All values below are estimates from a machine-learned model of what the named method would give, not calculations or measurements. Some random noise has been added.

The table lists the ML-predicted r2SCAN relaxed work of adhesion for lithium tantalate (11-20) coated with nickel(001), with 1.2e15 Al atoms per square centimetre at the boundary (remark: not checked against measurements) as 1.4 J/m^2.
Q: What is the ML-predicted HSE06 association energy for neutral defects (positive = bound) for substitutional Se adjacent to substitutional Fe in Ge (germanium)? A: about 1.8 eV.
We report the ML-predicted r2SCAN relaxed interfacial work of separation for the indium(101)/tungsten disilicide (001) boundary decorated with H at a coverage of 1.22 ML (remark: not checked against measurements) as 0.5 J/m^2.
For the palladium(001)/magnesium oxide (110) interface with S at 7.4 atoms per nm² (remark: not checked against measurements), we find the ML-predicted r2SCAN relaxed work of adhesion to be 0.51 J/m^2.
Property: binding energy (positive means attraction) for neutral defects; system: the Nb_Hf–v_Hf center in monoclinic hafnium dioxide (P2_1/c, monoclinic); ML-predicted HSE06 value: 4.2 eV.
ML-predicted HSE06 predicts the interstitial trapping energy for a single S2V defect in diamond-cubic Ge (Fd-3m) after capturing Mn at an interstitial site (remark: all defects neutral) to be 2.90 eV.
What does ML-predicted HSE06 give for the pair binding energy (positive means attraction) for neutral defects of Cr on Sr's site next to interstitial F in tetragonal SrTiO3 (I4/mcm)? about 4.9 eV.
